Surrogate-model predictions

P63/mmc WSe2(0001) on R-3m RbErS2(0001) by ML-estimated r2SCAN+rVV10 => separation work 0.24 J m⁻²
Sc3InN(100) deposited on Ti8C5(01-12) by ML-estimated r2SCAN+rVV10 => separation work 3.65 J m⁻²
Fe4N(100) deposited on TmAu(100) by ML-estimated r2SCAN+rVV10 => separation work 3.19 J m⁻²
BeTe(110) deposited on CaMg2Bi2(0001) by ML-estimated r2SCAN+rVV10 => separation work 0.46 J m⁻²
K(110) deposited on BiOBr(001) by ML-estimated r2SCAN+rVV10 (remark: this method failed a lab check: work of separation) => separation work 0.64 J m⁻²
Fm-3m Rh(110) on P-3m1 La2O2Se(0001) by ML-estimated r2SCAN+rVV10 (remark: this method failed a lab check: work of separation) => separation work 1.65 J m⁻²
C2/m AlNbO4(110) on P-4m2 HgCdTe2(100) [zincblende (110)] by ML-estimated r2SCAN+rVV10 => separation work 0.38 J m⁻²
LaS(100) deposited on V5Si3(100) by ML-estimated r2SCAN+rVV10 => separation work 2.2 J m⁻²